ZrNCl monolayer contacted by RhTe2; ML-r2SCAN+rVV10; unrelaxed separation energy per unit area: 0.22 J/m2